Surrogate-model predictions

4H-carborundum in P6₃mc, carbon-vacancy-assisted migration of carbon-site titanium, charge state -4 / ML-r2SCAN meta-GGA / migration barrier: 4.21 eV
wurtzite gallium mononitride, P_N-Mn_Ga / surrogate HSE06 hybrid DFT (remark: shallow levels aren't counted) / transition level above valence band (+1/0): 1.03 eV
bixbyite In2O3 in Ia-3, C on In's site next to Ti on In's site / ML-estimated HSE06 hybrid DFT / binding energy (positive if they attract) (C_In(+2) + Ti_In(+1) → C_In–Ti_In(+3)): 0.04 eV
elemental silicon-I, interstitial vanadium atom adjacent to substitutional phosphorus / estimated HSE06 hybrid DFT / binding energy (positive if they attract) (P_Si(+1) + vanadium_i(0) + e⁻ → P_Si–vanadium_i(0)): 0.51 eV